These calculated values have been blurred a little, so none is exact

Formula	Symmetry	Case	Functional	Association energy for Ta_Hf⁺ + Y_Hf⁻ → (Ta_Hf-Y_Hf)⁰ (isolated defects minus complex) [eV]
HfO2	Pca21	Ta on Hf's site next to Y on Hf's site	approximate HSE	0.39